compound, functional, valence band offset (film relative to the substrate) [eV]
AgCoO2(0001) [P63/mmc]/SnS2(0001) [P-3m1], ML-r2SCAN+rVV10 with HSE06 band edges, 0.7
SbI3(10-11) [R-3]/MgSiN2(100) [Pna21], ML-r2SCAN+rVV10 with HSE06 band edges, 0.6
"BP(110) [F-43m]/LiZnN(110) [F-43m], fit 2", ML-r2SCAN+rVV10 with HSE06 band edges, 0.8
"P-421m BaS3(100) on F-43m AlP(110), fit 2", ML-r2SCAN+rVV10 with HSE06 band edges, -0.1
Fd-3m Ca2Ta2O7(110) on C2/m Zn2V2O7(110), ML-r2SCAN+rVV10 with HSE06 band edges, 1.6
Cmce LaOS(110) on Pm-3m KMgH3(110), ML-r2SCAN+rVV10 with HSE06 band edges, 1.6
P3221 SiO2(10-10) on Pm-3m TlCl(100), ML-r2SCAN+rVV10 with HSE06 band edges, -3.3
SrTiO3(110) [Pm-3m]/CdS(110) [F-43m], ML-r2SCAN+rVV10 with HSE06 band edges, -1.1